Surrogate-model predictions

| compound | space group | case | functional | remark | result |
|---|---|---|---|---|---|
| monoclinic ZrO2 | P21/c | Sb-on-Zr substitution and F substituting for O side by side | ML-HSE06 | shallow levels aren't counted | transition level for +2/0 relative to the VBM 3.23 eV |
| α-quartz SiO2 | - | nearest-neighbour pair of the K interstitial and a single O interstitial | surrogate HSE06 | shallow levels aren't counted | thermodynamic +1/0 level above the valence band 2.78 eV |
| rutile SnO2 | - | first-neighbour pair formed by Sr on the Sn sublattice and a single Lu atom replacing Sn | ML-HSE06 | shallow levels aren't counted | E(-1/-2) − E_VBM 1.53 eV |
| polar orthorhombic HfO2 | - | Lu on Hf's site next to P on O's site | ML-HSE06 | shallow levels aren't counted | 0/-2 charge-state transition energy above the VBM 2.89 eV |
| rutile TiO2 | - | Zn on Ti's site next to interstitial Mn | surrogate HSE06 | shallow levels aren't counted | transition level above valence band (+1/0) 1.7 eV |
| InGaZnO4 | P2/m | La replacing a Ga atom paired with an O_i interstitial, an ordered alloy | ML-HSE06 | shallow levels aren't counted | +1/0 level, VBM-referenced 0.85 eV |
| 4H-SiC | - | B on Si's site next to interstitial F | surrogate HSE06 | shallow levels aren't counted | transition level above valence band (0/-2) 2.16 eV |
| wurtzite GaN | P63mc | single Fe atom replacing Ga paired with Y occupying one Ga site at nearest-neighbour distance | ML-estimated HSE06 | shallow levels aren't counted | transition level above valence band (+1/0) 0.06 eV |
| bulk hexagonal BN | - | single As atom replacing N immediately neighbouring the C_B substitutional defect | surrogate HSE06 | shallow levels aren't counted | ε(+1/0) above the valence band maximum 3.23 eV |
| zinc-blende AlAs | - | nearest-neighbor pair of P replacing an As atom and Nb in place of one Al atom | ML-HSE06 | shallow levels aren't counted | +1/0 ionization level above the VBM 1.03 eV |
| sinoite (Si2N2O) | - | F_O-Se_N complex | ML-HSE06 | shallow levels aren't counted | location of ε(0/-2) above the valence band edge 5.55 eV |
| α-Al2O3 | - | Fe on Al's site next to Mg on Al's site | surrogate HSE06 | shallow levels aren't counted | -2/-3 charge-state transition energy above the VBM 7.99 eV |